Q: What does ML-r²SCAN give for UB12F12 [P31c, No. 159]?
A: The hole effective mass mh* in the (001) plane is 17.3 m0.

Task: estimate the ML-r2SCAN+rVV10 result for B3AsSe2 [P63mc, No. 186].
Answer: hole effective mass mh* in the (001) plane 0.71 m0

Task: estimate the ML-r2SCAN+U result for CrAlCu2O4 [P-3m1, No. 164].
Answer: hole effective mass mh* in the (001) plane 2.93 m0

Task: estimate the ML-r2SCAN+rVV10 result for Pb2AgNaBr6 [R3, No. 146].
Answer: hole effective mass mh* in the (001) plane 1.80 m0

Q: What does ML-r2SCAN+rVV10 give for CsFrCl2 [R-3m, No. 166]?
A: The hole effective mass mh* in the (001) plane is 5.0 m0.

Task: estimate the ML-r²SCAN result for ScBa2O3I [P4/nmm, No. 129].
Answer: hole effective mass mh* in the (001) plane 0.98 m0

Task: estimate the ML-r²SCAN result for TiIn2TlF6 [R-3, No. 148].
Answer: hole effective mass mh* in the (001) plane 6.4 m0

Task: estimate the ML-r2SCAN+U+rVV10 result for K4LiVCl8 [I4/mmm].
Answer: hole effective mass mh* in the (001) plane 8.7 m0